Compound, Space group, System, Method, Remark, Result
amorphous Ga₁₄As₂₈Te₅₈ (at.%), -, -, ML-r2SCAN+D3, a learned potential made the glass, formation energy E_f -0.02 eV per atom
monoclinic Lu(GeO₃)H, P2₁/m, "O on the H site, in the growth limit that most favours this defect", ML-r2SCAN with HSE06 band edges, further charges may be stable, formation energy ΔEf with the Fermi level at the center of the bandgap 1.33 eV
tetragonal LaY₂O₄I(112) surface, P4/mmm, from the bulk band edges, ML-DFT-r2SCAN, -, IP 5.03 eV
orthorhombic Na₃VO₄(010) surface, Pmn2₁, from the bulk band edges, ML-DFT-HSE06, -, IP 6.14 eV
amorphous (Y₂O₃)₀.₅₇₅(MgO)₀.₂₈₃(CaO)₀.₁₄₂, -, -, ML-DFT-r2SCAN, a learned potential made the glass, total dielectric constant (electronic + ionic) 16.9
tetragonal Fe₂Co₃, I4/mmm, -, ML-DFT-PBEsol, -, bulk resistivity at room temperature 2.35 μΩ cm
monoclinic Al₁₂Si₂C₆Se₃S₇, P2₁, "(Se_Al + Al_Se) defect complex, charge: 0", ML-DFT-r2SCAN, -, formation energy of a pair of neighbouring anti-site defects 6.08 eV
fcc Zn, -, "Zn vacancy diffusion, path: the easiest", ML-r2SCAN on a learned potential's paths, -, migration barrier Em 0.24 eV
amorphous Si95Sn5 oxynitride with 62% N, -, -, ML-r2SCAN with HSE06's shift, a learned potential made the glass; this method failed a lab check, predicted Tauc gap 4.29 eV
Al10Si2O19, Pm, interstitial Ir, "an ML model of the study of a defect (r2SCAN, against HSE06's band edges)", further charges may be stable, "defect formation energy E_f (EF at midgap, most favorable chemical potentials) 3.85 eV"
RbO(001) covered by PrSF(001), -, -, ML-r2SCAN+rVV10 with HSE06 band edges, 4f levels left out, barrier height for holes going from PrSF to RbO -1.68 eV
tetragonal Mg₅Ag₄Au(101) surface, P4/mmm, -, ML-DFT-r2SCAN, -, workfunction 3.87 eV